Neural-network predictions.

When H_i in AsLa3O12Ta2 (I4_1/a) is calculated with ML-r²SCAN with HSE06 band edges (remark: further charges may be stable), the transition level below conduction band (+1/0) is 1.64 eV.
When La_Au in Au3NbTe4 (P-43m) is calculated with ML-hybrid DFT (HSE06) (remark: further charges may be stable), the transition level below conduction band (+1/0) is 0.74 eV.
When La_Ca in Ca2O10Si2SnTi (P-1) is calculated with ML-DD-RSH-CAM (remark: further charges may be stable), the transition level below conduction band (+1/0) is 1.56 eV.
We ran ML-hybrid DFT (HSE06) on Cl_S in P2Pd3S8 (P-3m1) (remark: further charges may be stable) and found that its transition level below conduction band (+1/0) is 0.71 eV.
We ran ML-hybrid DFT (HSE06) on Cl_O in O3SnZn (R-3) (remark: further charges may be stable) and found that its transition level below conduction band (+1/0) is 0.02 eV.
When Br_Se in Pd3Se8Ta2 (Pbam) is calculated with ML-r²SCAN with HSE06 band edges (remark: further charges may be stable), the transition level below conduction band (+1/0) is 0.23 eV.
We ran ML-hybrid DFT (HSE06) on Ti on O's site in Na14Cd2O9 (P-3) (remark: further charges may be stable) and found that its transition level below conduction band (+1/0) is 0.35 eV.
We ran ML-DD-RSH-CAM on N_Ga in Al2GaN3 (Cm) (remark: further charges may be stable) and found that its transition level below conduction band (+1/0) is 2.68 eV.
We ran ML-hybrid DFT (HSE06) on O_N in N3Sc2Y (P-3m1) (remark: further charges may be stable) and found that its transition level below conduction band (+1/0) is 0.01 eV.
When Vac_O in Al2BaO7Sb2 (R32) is calculated with ML-DD-RSH-CAM (remark: further charges may be stable), the transition level below conduction band (+1/0) is 3.10 eV.
We ran ML-r²SCAN with HSE06 band edges on V vacancy in Na5V2N5 (C2/m) (remark: further charges may be stable) and found that its transition level below conduction band (+1/0) is 0.89 eV.
When Mo on Ta's site in Sr2TaN3 (C2/c) is calculated with ML-r²SCAN with HSE06 band edges (remark: further charges may be stable), the transition level below conduction band (+1/0) is 1.02 eV.
We ran ML-hybrid DFT (HSE06) on Ru_In in ordered InAs0.75P0.25 (Pmm2) (remark: further charges may be stable) and found that its transition level below conduction band (+1/0) is 0.13 eV.
When H_i in AsRhTe (Pbca) is calculated with ML-r²SCAN with HSE06 band edges (remark: further charges may be stable), the transition level below conduction band (+1/0) is 0.02 eV.
We ran ML-r²SCAN with HSE06 band edges on Pr_Ba in As2BaZn2 (Pnma) (remark: further charges may be stable; 4f levels left out) and found that its transition level below conduction band (+1/0) is 0.02 eV.
We ran ML-r²SCAN+rVV10 with HSE06 band edges on Sr_K in KRbS (Pnma) (remark: further charges may be stable) and found that its transition level below conduction band (+1/0) is 0.06 eV.
When Vac_Ga in GaPt2SbTa2 (I-42d) is calculated with ML-hybrid DFT (HSE06) (remark: further charges may be stable), the transition level below conduction band (+1/0) is 0.75 eV.
When Al on Ca's site in CaCN2 (P21/c) is calculated with ML-hybrid DFT (HSE06) (remark: further charges may be stable), the transition level below conduction band (+1/0) is 1.76 eV.
We ran ML-r²SCAN+rVV10 with HSE06 band edges on Sb vacancy in InSb (F-43m) (remark: further charges may be stable) and found that its transition level below conduction band (+1/0) is 0.04 eV.
We ran ML-hybrid DFT (HSE06) on In_Ga in Ga2InSb3 (Cmc2_1) (remark: further charges may be stable) and found that its transition level below conduction band (+1/0) is 0.90 eV.
We ran ML-r²SCAN with HSE06 band edges on Ge_Sb in half-Heusler PtSbY (remark: further charges may be stable) and found that its transition level below conduction band (+1/0) is 1.02 eV.
We ran ML-DD-RSH-CAM on Zn_Se in ordered Zn0.5Mg0.5Se (I-42d) (remark: further charges may be stable) and found that its transition level below conduction band (+1/0) is 1.42 eV.
We ran ML-r²SCAN with HSE06 band edges on Dy_Cd in Ag2CdGeS2Te2 (Fmm2) (remark: further charges may be stable; 4f levels left out) and found that its transition level below conduction band (+1/0) is 0.01 eV.
We ran ML-hybrid DFT (HSE06) on P_i in ordered Al0.875Ga0.125P (F-43m) (remark: further charges may be stable) and found that its transition level below conduction band (+1/0) is 1.07 eV.
When As_O in Ca2O7Ta2 (C2/m) is calculated with ML-r²SCAN with HSE06 band edges (remark: further charges may be stable), the transition level below conduction band (+1/0) is 3.25 eV.
We ran ML-hybrid DFT (HSE06) on Hg on Te's site in Hg3CdTe4 (I-42m) (remark: further charges may be stable) and found that its transition level below conduction band (+1/0) is 0.00 eV.
We ran ML-DD-RSH-CAM on N on S's site in Sr3P6S6N8 (P-3) (remark: further charges may be stable) and found that its transition level below conduction band (+1/0) is 4.78 eV.
We ran ML-hybrid DFT (HSE06) on antisite aluminum on the bismuth sublattice in BiAlO3 (R-3, rhombohedral) (remark: further charges may be stable) and found that its transition level below conduction band (+1/0) is 3.45 eV.
When Te_N in Hf2N2S (P-3m1) is calculated with ML-r²SCAN with HSE06 band edges (remark: further charges may be stable), the transition level below conduction band (+1/0) is 0.00 eV.
When Se_La in BaLa2O5Se (P4/mbm) is calculated with ML-hybrid DFT (HSE06) (remark: further charges may be stable), the transition level below conduction band (+1/0) is 2.62 eV.